Surrogate-model predictions

When Pmmn RuB2(001) on P-3m1 MgI2(01-11) is calculated with ML-estimated r²SCAN+rVV10 (remark: this method failed a lab check: work of separation), the work of separation is 1.1 J/m².